compound & symmetry & system & theory & remark & transition level above valence band (+1/0) [eV] \\
\hline
SrLa2Ga2O7 & Ama2 & interstitial Ga & ML-HSE06 & further charges may be stable & 4.54 \\
Ca4AlIn7S16 & C2/m & Zr on In's site & ML-HSE06 & further charges may be stable & 2.18 \\
cesium tin antimonide (CsSnSb) & Pnma & As-for-Sn substitution & ML-HSE06 & further charges may be stable & 0.99 \\
CdSb₂O₆ & Pbcn & antisite Sb on the Cd sublattice & ML-HSE06 & further charges may be stable & 3.13 \\
lanthanum tritelluride (LaTe₃) & P4̄2₁m & F-for-Te substitution & ML-HSE06 & further charges may be stable & 0.48 \\
Rb₄Mg₃CdGeAs₈Pd₃ & P1̄ & Pt-for-Ge substitution & ML-r2SCAN with HSE06 band edges & further charges may be stable & 0.30 \\
Mg2V2S7 & P21/c & interstitial Cu & ML-r2SCAN with HSE06 band edges & further charges may be stable & 1.44 \\
MgB2GeN4 & I-42m & Mg vacancy & ML-DD-RSH-CAM & further charges may be stable & 1.42 \\
CaIn2O4 & Fd-3m & Nd on Ca's site & ML-HSE06 & further charges may be stable; 4f levels left out & 3.57 \\
Ga(TeO3)(OH) & P-1 & H vacancy & ML-HSE06 & further charges may be stable & 1.00 \\
TiSi₂O₆ & C2/c & Cl-for-O substitution & ML-HSE06 & further charges may be stable & 3.95 \\
titanium chromium tin oxide (Ti₃Cr₂Sn₄O₁₆) & Pa3̄ & Sn vacancy defect & ML-r2SCAN with HSE06 band edges & further charges may be stable & 0.68 \\
GeSiS₃ & P2₁/c & As-for-Ge substitution & ML-HSE06 & further charges may be stable & 1.62 \\
thallium(I) tellurite (Tl₂TeO₃) & P2₁/c & O self-interstitial & ML-HSE06 & further charges may be stable & 0.71 \\
hafnium disulphide (HfS₂) & Fd3̄m & interstitial H & ML-HSE06 & further charges may be stable & 1.42 \\
potassium thallium gadolinium iodide (K₂TlGdI₆) & C2 & I vacancy defect & ML-HSE06 & further charges may be stable & 2.49 \\
SrGaTaO5 & C2/c & W on Ta's site & ML-HSE06 & further charges may be stable & 3.77 \\
Sn4SeS3 & P-1 & interstitial S & ML-r2SCAN+rVV10 with HSE06 band edges & further charges may be stable & 0.17 \\
AgBHgGeSe₄ & I4̄ & Mg-for-B substitution & ML-HSE06 & further charges may be stable & 0.09 \\
SbKr₃F₁₁ & P1̄ & F vacancy defect & ML-HSE06 & further charges may be stable & 2.22 \\
LaVO4 & I41/amd & N on O's site & ML-r2SCAN with HSE06 band edges & further charges may be stable & 1.40 \\
mercury beryllium selenide (Hg₄BeSe₅) & I4̄ & interstitial Li & ML-DD-RSH-CAM & further charges may be stable & 0.75 \\
rubidium sodium tantalum sulfide (Rb₂NaTaS₄) & P1̄ & Cr-for-Ta substitution & ML-r2SCAN with HSE06 band edges & further charges may be stable & 0.93 \\
ordered W₀.₅Mo₀.₅Se₂ & Cmm2 & Br-for-Se substitution & ML-r2SCAN+rVV10 with HSE06 band edges & further charges may be stable & 1.06 \\